Estimates, from a fitted model

Columns: ML-estimated electron affinity [eV]; ML-estimated highest phonon frequency [meV]; ML-estimated compression modulus [GPa]; ML-estimated volume per atom [Å³ per atom]; ML-estimated point of fusion [K]
CH6NHfBr3: 3.14 370 14.4 15.71 599
Zn1.7Sn0.3N2: 3.86 89 152 11.67 1490
PH5N2SnBr3: 3.14 310 12.0 18.19 509
SnH5SBr3O2 (Amm2): 3.72 340 12.8 18.09 450
N2WOSCl2: 4.70 190 14.1 20.7 462
CsMg4As3: 2.05 38 30.7 26.6 1570
SnF5SiI3N2 (Amm2): 4.05 160 14.3 24.6 508
Na0.98Ag0.02Br: 1.12 17 20.4 26.8 960
europium tribromide: 5.03 23 23.8 30.1 879
Pb0.94Eu0.06S: 3.83 14 52 26.4 1338
TiH6CBr3N: 3.95 360 11.7 15.27 483
ErSc3O6: 1.30 86 179 12.25 2515
LiIn0.5Ga0.5Te2: 3.71 42 29.7 30.5 945
Cr0.5025Rh0.1675Se2: 4.70 39 40.0 21.8 1022
GeH5N2SnBr3: 3.36 300 12.7 18.41 510
BaCe4SeS6: 3.16 37 65 25.9 2036